Surrogate-model predictions

According to ML-estimated r²SCAN+rVV10, the tetragonal CoSn$_2$(101)/C15 MgCu$_2$(110) interface has an ideal work of separation of 2.08 J m-2.
According to ML-estimated r²SCAN+rVV10, the cubic TaC(100)/tetragonal BAsO$_4$(100) interface (remark: this method failed a lab check: work of separation) has an ideal work of separation of 0.68 J m-2.
At the ML-estimated r²SCAN+rVV10 level, Cmcm TaB(111) on P4/mmm MnGa(001) shows an ideal work of separation of 4.3 J m-2.
According to ML-estimated r²SCAN+rVV10, the tetragonal SrHCl(001)/tetragonal AlGaAs$_2$(100) [zincblende (110)] interface has an ideal work of separation of 0.2 J m-2.
According to ML-estimated r²SCAN+rVV10, the rhombohedral Ni$_3$Se$_2$(01$\bar{1}$2)/cubic Rb$_2$PbCl$_6$(110) interface (remark: this method failed a lab check: work of separation) has an ideal work of separation of 0.95 J m-2.
According to ML-estimated r²SCAN+rVV10, the orthorhombic ScSi(001)/tetragonal NbPd$_3$(001) interface has an ideal work of separation of 3.34 J m-2.
At the ML-estimated r²SCAN+rVV10 level, the orthorhombic PtGe(101)/rhombohedral Bi$_3$Se$_4$(0001) interface shows an ideal work of separation of 0.79 J m-2.
According to ML-estimated r²SCAN+rVV10, the CrB-type NiB(111)/rhombohedral SrCN$_2$(01$\bar{1}$2) interface (remark: this method failed a lab check: work of separation) has an ideal work of separation of 0.86 J m-2.
According to ML-estimated r²SCAN+rVV10, a NbP(103)/Cu2ZnGeS4(110) junction (remark: this method failed a lab check: work of separation) has an ideal work of separation of 1.02 J m-2.
According to ML-estimated r²SCAN+rVV10, P63/mmc MnSb(10-11) on Pbcn Mo2C(101) has an ideal work of separation of 3.26 J m-2.
At the ML-estimated r²SCAN+rVV10 level, the β-Ta$_2$N(10$\bar{1}$0)/orthorhombic HfSi(210) interface shows an ideal work of separation of 3.82 J m-2.
According to ML-estimated r²SCAN+rVV10, Pm-3m ScAl3(110) on P4/nmm TaMoN(001) has an ideal work of separation of 1.74 J m-2.
According to ML-estimated r²SCAN+rVV10, the hexagonal PtSn(10$\bar{1}$0)/orthorhombic CoAsS(120) interface (remark: this method failed a lab check: work of separation) has an ideal work of separation of 1.21 J m-2.
At the ML-estimated r²SCAN+rVV10 level, Cmcm Pd3Te2(021) on Fm-3m Pd(111) shows an ideal work of separation of 2.44 J m-2.
According to ML-estimated r²SCAN+rVV10, the tetragonal Ni$_2$B(211)/Chevrel-phase Mo$_3$Te$_4$(10$\bar{1}$1) interface has an ideal work of separation of 1.59 J m-2.
At the ML-estimated r²SCAN+rVV10 level, Im-3m Nb(110) on Fm-3m Mg2Si(110) (remark: this method failed a lab check: work of separation) shows an ideal work of separation of 2.99 J m-2.
At the ML-estimated r²SCAN+rVV10 level, the C15 YRh$_2$(111)/cubic LaZn(100) interface shows an ideal work of separation of 3.29 J m-2.
According to ML-estimated r²SCAN+rVV10, the WC-type ZrTe(10$\bar{1}$1)/monoclinic HfSe$_3$(001) interface (remark: this method failed a lab check: work of separation) has an ideal work of separation of 1.68 J m-2.
According to ML-estimated r²SCAN+rVV10, P-4m2 AlInP2(100) [zincblende (110)] on Fddd Ag2SeO4(011) has an ideal work of separation of 1.7 J m-2.
At the ML-estimated r²SCAN+rVV10 level, P42/mnm SnO2(110) on Fm-3m BaS(100) shows an ideal work of separation of 0.88 J m-2.
According to ML-estimated r²SCAN+rVV10, the cubic TiRu(111)/tetragonal NbPd$_3$(001) interface has an ideal work of separation of 4.7 J m-2.
According to ML-estimated r²SCAN+rVV10, the cubic NiMnSb(111)/tetragonal FePt(101) interface has an ideal work of separation of 3.49 J m-2.
At the ML-estimated r²SCAN+rVV10 level, Pnma SrZrO3(010) on P-4m2 InGaAs2(100) [zincblende (110)] shows an ideal work of separation of 0.76 J m-2.
At the ML-estimated r²SCAN+rVV10 level, the β′-NbRu(101)/zircon-type ZrSiO$_4$(100) interface (remark: this method failed a lab check: work of separation) shows an ideal work of separation of 1.51 J m-2.
At the ML-estimated r²SCAN+rVV10 level, P-3m1 PdTe2(0001) on Fm-3m PbS(110) (remark: this method failed a lab check: work of separation) shows an ideal work of separation of 0.49 J m-2.
According to ML-estimated r²SCAN+rVV10, the tetragonal Nb$_5$Se$_4$(110)/orthorhombic W$_2$C(111) interface has an ideal work of separation of 2.6 J m-2.
At the ML-estimated r²SCAN+rVV10 level, the cubic KMgF$_3$(110)/hexagonal GaN(11$\bar{2}$0) interface shows an ideal work of separation of 0.91 J m-2.
According to ML-estimated r²SCAN+rVV10, the hexagonal ZrNi$_3$(0001)/rutile RuO$_2$(101) interface has an ideal work of separation of 3.62 J m-2.
At the ML-estimated r²SCAN+rVV10 level, Fd-3m PrPt2(100) on Pm-3m BaNbO3(100) shows an ideal work of separation of 2.34 J m-2.
At the ML-estimated r²SCAN+rVV10 level, P63mc CdS(11-20) on Fm-3m Tl2PtCl6(100) shows an ideal work of separation of 0.3 J m-2.
At the ML-estimated r²SCAN+rVV10 level, the rock-salt InTe(100)/TiO$_2$(101) (P4$_2$/mnm) interface (remark: this method failed a lab check: work of separation) shows an ideal work of separation of 0.68 J m-2.
According to ML-estimated r²SCAN+rVV10, the orthorhombic BaH$_2$(011)/tetragonal PdS(110) interface has an ideal work of separation of 1.7 J m-2.